cubic La2O3 (110)/monoclinic La2Si2O7 (011), coincidence cell 2 | ML-r²SCAN+rVV10 (remark: this method failed a lab check) | work of separation per unit area: 1.78 J m⁻²
bcc Li (110)/cubic VH2 (111) | ML-r²SCAN+rVV10 (remark: this method failed a lab check) | work of separation per unit area: 1.57 J m⁻²
cubic ZnGa2O4 (100)/tetragonal Ta2B (001) | ML-r²SCAN+rVV10 (remark: this method failed a lab check) | work of separation per unit area: 4.29 J m⁻²
hexagonal NbN (10-10)/D03 LaMg3 (100) | ML-r²SCAN+rVV10 (remark: this method failed a lab check) | work of separation per unit area: 2.35 J m⁻²
tetragonal PtS (110)/antifluorite K2Te (110) | ML-r²SCAN+rVV10 (remark: this method failed a lab check) | work of separation per unit area: 0.92 J m⁻²
hexagonal YB2 (10-11)/hexagonal BaAgP (11-20) | ML-r²SCAN+rVV10 (remark: this method failed a lab check) | work of separation per unit area: 1.57 J m⁻²
NaTl-type LiGa (100)/tetragonal Ta4N5 (001) | ML-r²SCAN+rVV10 (remark: this method failed a lab check) | work of separation per unit area: 1.65 J m⁻²
cubic SrO (100)/cubic Ge (110), coincidence cell 2 | ML-r²SCAN+rVV10 (remark: this method failed a lab check) | work of separation per unit area: 0.57 J m⁻²
tetragonal Fe2B (001)/FeInTe2 (101) (I-42d) | ML-r²SCAN+rVV10 (remark: this method failed a lab check) | work of separation per unit area: 1.92 J m⁻²
rock-salt MgO (100)/thortveitite-type In2Si2O7 (110) | ML-r²SCAN+rVV10 (remark: this method failed a lab check) | work of separation per unit area: 1.10 J m⁻²
zircon-type GdVO4 (100)/cubic Li3Sb (110), coincidence cell 2 | ML-r²SCAN+rVV10 (remark: this method failed a lab check) | work of separation per unit area: 1.16 J m⁻²
cubic Li3Sb (111)/hexagonal GaS (0001) | ML-r²SCAN+rVV10 (remark: this method failed a lab check) | work of separation per unit area: 0.34 J m⁻²
cubic RbF (100)/cubic TiC (100) | ML-r²SCAN+rVV10 (remark: this method failed a lab check) | work of separation per unit area: 0.47 J m⁻²
wurtz-stannite Cu2MgSiS4 (010)/CsCl-type LiTl (100) | ML-r²SCAN+rVV10 (remark: this method failed a lab check) | work of separation per unit area: 0.79 J m⁻²
Fm-3m Pt(111) on Pm-3m BaZrO3(100) | ML-r²SCAN+rVV10 (remark: this method failed a lab check) | work of separation per unit area: 1.54 J m⁻²
A15 Nb3Te (100)/tetragonal Fe2B (001) | ML-r²SCAN+rVV10 (remark: this method failed a lab check) | work of separation per unit area: 4.25 J m⁻²